Machine-learning estimates for materials that may not exist (not simulated directly):

| formula | space group | functional | predicted band gap [eV] |
|---|---|---|---|
| Cu3ScAl2O6 | P63/mcm | ML-r2SCAN+U | 2.67 |